Estimated by a model fitted to DFT

Compound & Symmetry & System & Method & Binding energy (positive if they attract) (Be_i(+2) + N_i(-3) → Be_i–N_i(-1)) [eV] \\
\hline
monoclinic HfO2 & P21/c & interstitial Be next to interstitial N & ML-predicted HSE06 & 2.75 \\